A fitted model's guesses (not calculations)

With ML-r²SCAN, we obtain for Co3Ta5Sc2O20 (Cmc21) a high-frequency dielectric constant ε_∞ (r2SCAN) of 6.19.

With ML-HSE06 with spin-orbit coupling where it matters, averaged at 300 K, over all directions, we obtain for Sn3BaTe4 (R-3m) (carriers: holes) an average effective mass of holes with the HSE06 hybrid functional of 0.143 m0.